Machine-learning estimates, not calculations

Calculations on P63/mmc Nb2GaC(0001) on F-43m BP(111)B with estimated r2SCAN+rVV10 (remark: this method failed a lab check: work of separation) yield an ideal work of separation of 3.91 J m-2.